Values estimated by a neural network for known or invented materials (not calculations)

Compound, Symmetry, Method, Predicted E_g [eV]
MoAl2O6, Pbcn, ML-HSE06, 3.16